Surrogate-model predictions

We ran ML-predicted r2SCAN+rVV10 on a film of marcasite-type NiSb2(101) on cubic MgSe2(110) (remark: this method failed a lab check: work of separation) and found that its interface separation energy is 0.71 J/m2.
We ran ML-predicted r2SCAN+rVV10 on a film of tetragonal CdSnP2(110) on perovskite LaLuO3(001) and found that its interface separation energy is 1.32 J/m2.
We ran ML-predicted r2SCAN+rVV10 on a film of 1T-PtTe2(0001) on cubic LaMg2(111) and found that its interface separation energy is 1.63 J/m2.
When a film of tetragonal CuInSe2(101) on tetragonal Ba2HfS4(110) is calculated with ML-predicted r2SCAN+rVV10, the interface separation energy is 0.65 J/m2.
We ran ML-predicted r2SCAN+rVV10 on the interface between CoAl(110) and β-gallia-structured Al2O3(100) (remark: this method failed a lab check: a work of adhesion's change between two substrates) and found that its work of interfacial separation per unit area is 0.5 J/m2.
When Cmcm TiSi2(021) on P63mc BeO(10-10) is calculated with ML-predicted r2SCAN+rVV10 (remark: this method failed a lab check: work of separation), the interface separation energy is 0.52 J/m2.
We ran ML-predicted r2SCAN+rVV10 on Pm-3m Cu3Au(100) on Fm-3m ScSe(100) and found that its interface separation energy is 1.64 J/m2.
We ran ML-predicted r2SCAN+rVV10 on a film of orthorhombic Pd3S(001) on tetragonal Ni3P(100) and found that its interface separation energy is 2.92 J/m2.